{"formula": "Sc3Pt2Al", "sg": "P4/mmm", "xc": "ML-r2SCAN meta-GGA", "P-wave velocity V_P [km s⁻¹]": 4.65}
{"formula": "orthorhombic ZrOS", "sg": "Pnma, no. 62", "xc": "ML-r2SCAN+rVV10", "volumetric mass density [g/cm3]": 4.92}
{"formula": "monoclinic MgCr₄Ba₅O₁₄", "sg": "P2₁, no. 4", "xc": "ML-r2SCAN+U", "spacing of the two lowest conduction bands in the spin channel of the CBM [eV]": 0.00}
{"formula": "orthorhombic AuRhCa", "sg": "Imma, no. 74", "xc": "ML-r2SCAN meta-GGA", "v_t [km s⁻¹]": 2.16}
{"formula": "tetragonal InZn₂Pt₄Ti", "sg": "P4/mmm, no. 123", "xc": "ML-r2SCAN meta-GGA", "λ_dip (reflectance) [nm]": 584}
{"formula": "orthorhombic Al₂SiO₅", "sg": "Cmc2₁, no. 36", "xc": "ML-r2SCAN+SOC", "bandgap (r2SCAN, SOC included) [eV]": 5.89}
{"formula": "cubic BaO", "sg": "Fm3̄m, no. 225", "case": "(100) facet, from the bulk band edges", "xc": "ML-r2SCAN meta-GGA", "E_vac − E_CBM [eV]": 0.78}
{"formula": "Cs2Ba", "sg": "P63/mmc", "xc": "ML-r2SCAN+rVV10", "⟨ε_2^inter⟩ (800–2500 nm)": 15.5}
{"formula": "orthorhombic Ni₅Al₁₀Mg₃Li₂", "sg": "Cmcm, no. 63", "xc": "ML-r2SCAN meta-GGA", "mean acoustic wave velocity [km s⁻¹]": 4.48}
{"formula": "rhombohedral RaAsF₆Cl", "sg": "R3m, no. 160", "xc": "ML-r2SCAN shifted to the HSE06 gap", "photon energy at which the direct absorption coefficient reaches 1 μm⁻¹ [eV]": 6.13}
{"formula": "triclinic WCsH₂F₈", "sg": "P1̄, no. 2", "xc": "ML-r2SCAN+U", "predicted derivative of the smallest direct gap with respect to ln V [eV]": 0.05}
{"formula": "tetragonal SnRhHf₁₀Sb₄", "sg": "P4₁2₁2, no. 92", "xc": "ML-r2SCAN meta-GGA", "LSPR quality factor −ε′/ε″ (λ = 633 nm)": 0.05}